Surrogate-model predictions

tetragonal YSi2(101)/tetragonal MoO2(100) interface by surrogate r2SCAN+rVV10 → work of separation 2.2 J/m²
Na(110)/Ti2N(101) stack by surrogate r2SCAN+rVV10 (remark: this method has passed no lab check, and failed one on pairs that react) → work of separation 1.05 J/m²
P63/mmc Ti2GaC(10-10) on Fd-3m HfMo2(110) by surrogate r2SCAN+rVV10 → work of separation 3.48 J/m²
Ir(001)/WSi2(110) stack by surrogate r2SCAN+rVV10 (remark: this method has passed no lab check, and failed one on pairs that react) → work of separation 5.44 J/m²
hcp Os(0001)/hexagonal NiSb(10-11) interface by surrogate r2SCAN+rVV10 → work of separation 3.27 J/m²
monoclinic CuAl(10-1)/Ruddlesden-Popper Ca3Ti2O7(100) interface by surrogate r2SCAN+rVV10 (remark: this method failed a lab check: work of separation) → work of separation 1.48 J/m²
C15 HfMo2(110)/L12 HfIr3(110) interface by surrogate r2SCAN+rVV10 → work of separation 6.48 J/m²
fcc Ac(111)/tetragonal AgGaSe2(101) interface by surrogate r2SCAN+rVV10 (remark: this method failed a lab check: work of separation) → work of separation 1.85 J/m²